crystal, space group, functional, phonon-limited resistivity at 300 K [μΩ cm]
LiAl2O3, Cmmm, ML-r2SCAN, 17.0
orthorhombic Er4LuS2, "Cmcm, No. 63", ML-r2SCAN, 111